orthorhombic PdAlAu$_{4}$ (Amm2, no. 38)
functional: ML-r²SCAN
states at the Fermi level: 0.309 per eV per atom

MnPd14Ga (P4/mmm)
functional: ML-r²SCAN
states at the Fermi level: 1.05 per eV per atom

cubic Cu$_{6}$In$_{2}$C (Fm$\bar{3}$m, no. 225)
functional: ML-r²SCAN
states at the Fermi level: 0.260 per eV per atom

rhombohedral La$_{4}$Co$_{2}$RhGa (R$\bar{3}$m, no. 166)
functional: ML-r²SCAN
states at the Fermi level: 0.557 per eV per atom